Values estimated by a neural network for known or invented materials.

| Formula | Symmetry | Functional | mh [m_0] |
|---|---|---|---|
| Nd2FeSnO6 | P2_1/c | ML-r2SCAN+U | 11 |